Estimates from a network trained on simulations for real and hypothetical materials (not first-principles results).

Calculations on MoFe₄Ga₅ (space group P4/mmm, tetragonal) with ML-r2SCAN yield a reflectance (633 nm) of 56.0 %.

With ML-r2SCAN, we obtain for Ir3Al4 (space group C2/m) a formation energy with spin-orbit coupling of -0.83 eV/atom.

Calculations on Ag₁₃Rh₅ (space group Pm, monoclinic) with ML-r2SCAN yield a states at the Fermi level of 0.511 per eV per atom.

With ML-r2SCAN+rVV10, we obtain for Mg₃Cu₂O₄Br₂ (space group I4/mmm, tetragonal) (evaluated at temperature T = 300 K) a four phonon percent of heat carrying phonons scattering of 9.5.

With ML-r2SCAN, we obtain for Ca₂Bi₂O₅ (space group P2₁/c, monoclinic) a formation energy with spin-orbit coupling of -2.08 eV/atom.

Calculations on K₂As₂Se₃O₁₀ (space group Pnma, orthorhombic) with ML-r2SCAN shifted to the HSE06 gap yield a refractive index at long wavelengths of 1.79.

Calculations on Rb2Na2ZrTe4 (space group C222) with ML-r2SCAN+rVV10 and r2SCAN yield a largest harvesting figure of 0.10 GPa.

Calculations on Ca_La in LaAg₅F₈ (space group I-4m2, tetragonal) with ML-r2SCAN, against HSE06's band edges yield a defect's deepest level, from the nearer band edge of 0.78 eV.